Estimated by a model fitted to DFT

Pnma Ni3B(011) on Fd-3m YIr2(110) by estimated r²SCAN+rVV10 → work of separation 5.1 J/m²
L12 ScRh3 (110) with a L12 Ni3Si (100) overlayer by estimated r²SCAN+rVV10 → work of separation 4.3 J/m²
orthorhombic PtGe (001) with a rhombohedral Y2C (0001) overlayer by estimated r²SCAN+rVV10 → work of separation 2.9 J/m²
I4/mcm RbN3(001) on Fm-3m NaBr(100) by estimated r²SCAN+rVV10 → work of separation 0.2 J/m²
orthorhombic CoB (110) with a rock-salt ThP (100) overlayer by estimated r²SCAN+rVV10 → work of separation 2.9 J/m²
fcc Ag (100) with a hexagonal Ti5Si3 (10-10) overlayer by estimated r²SCAN+rVV10 → work of separation 2.8 J/m²
C15 ScNi2 (111) with a cubic CoGa (110) overlayer by estimated r²SCAN+rVV10 → work of separation 3.9 J/m²
Cmcm FeAl6(111) on I4/mcm Co2B(101) by estimated r²SCAN+rVV10 → work of separation 4.1 J/m²
δ-Ni2Si (101) with a hexagonal YB2 (11-20) overlayer by estimated r²SCAN+rVV10 → work of separation 3.4 J/m²
tetragonal CoSn2 (110) with a B2 HoMg (100) overlayer by estimated r²SCAN+rVV10 → work of separation 2.9 J/m²
V2C (110) (ζ-Fe2N type) covered by Al3Sc (111) by estimated r²SCAN+rVV10 (remark: this method has passed no lab check, and failed one on pairs that react) → work of separation 3.3 J/m²
orthorhombic Ca2Sn (100) with a body-centered tetragonal In (001) overlayer by estimated r²SCAN+rVV10 (remark: this method failed a lab check: work of separation) → work of separation 1.2 J/m²
pyrite-type RuTe2 (100) with a tetragonal TiAl3 (101) overlayer by estimated r²SCAN+rVV10 (remark: this method failed a lab check: work of separation) → work of separation 2.2 J/m²
γ′-Cu3Al (100) with a cubic ZrB12 (111) overlayer by estimated r²SCAN+rVV10 → work of separation 3.9 J/m²
P42/mnm Ti2N(110) on P63/mmc Tm(10-10) by estimated r²SCAN+rVV10 → work of separation 2.9 J/m²
orthorhombic PtGe2 (010) with a tetragonal FeNi (100) overlayer by estimated r²SCAN+rVV10 → work of separation 2.9 J/m²
tetragonal SmSF (001) with an orthorhombic PdSi (011) overlayer by estimated r²SCAN+rVV10 (remark: this method failed a lab check: work of separation) → work of separation 0.9 J/m²
cubic KBr (100) with a L12 Ni3Si (100) overlayer by estimated r²SCAN+rVV10 (remark: this method failed a lab check: work of separation) → work of separation 0.6 J/m²
cubic Mo3Ge (100) with a cubic RuAl (100) overlayer by estimated r²SCAN+rVV10 → work of separation 5.9 J/m²
zircon-type CaCrO4 (100) with a hexagonal MoTe2 (0001) overlayer by estimated r²SCAN+rVV10 → work of separation 0.3 J/m²
tetragonal Ca4Sb2O (001) with a chalcopyrite AgGaTe2 (101) overlayer by estimated r²SCAN+rVV10 → work of separation 0.5 J/m²
hexagonal WSe2 (0001) with a rutile RuO2 (101) overlayer by estimated r²SCAN+rVV10 (remark: this method failed a lab check: work of separation) → work of separation 0.4 J/m²
β′-NbRu (110) with a cubic Fe (110) overlayer by estimated r²SCAN+rVV10 → work of separation 4.9 J/m²
orthorhombic La3TaO7 (110) with a trigonal Er2O2Se (0001) overlayer by estimated r²SCAN+rVV10 → work of separation 1.2 J/m²
L12 CuAu3 (111) with a hexagonal LaCu2 (0001) overlayer by estimated r²SCAN+rVV10 → work of separation 2.6 J/m²
trigonal MgBr2 (0001) with a fcc Rh (110) overlayer by estimated r²SCAN+rVV10 (remark: this method failed a lab check: work of separation) → work of separation 0.5 J/m²
rhombohedral CaSnF6 (01-12) with a tetragonal AlGaAs2 (100) [zincblende (110)] overlayer by estimated r²SCAN+rVV10 → work of separation 0.8 J/m²
orthorhombic SrSn (111) with a L10 MnPt (001) overlayer by estimated r²SCAN+rVV10 → work of separation 2.1 J/m²
hexagonal BaAg5 (11-21) with a hexagonal Nd (0001) overlayer by estimated r²SCAN+rVV10 → work of separation 1.8 J/m²
cubic ScPd3 (100) with a monoclinic Co2Al9 (001) overlayer by estimated r²SCAN+rVV10 → work of separation 5.1 J/m²
hexagonal Pd2Si (11-21) with a hexagonal MgB2 (10-11) overlayer by estimated r²SCAN+rVV10 → work of separation 2.4 J/m²
hexagonal VB2 (10-11) with a MAX-phase Ti2AlN (0001) overlayer by estimated r²SCAN+rVV10 → work of separation 4.9 J/m²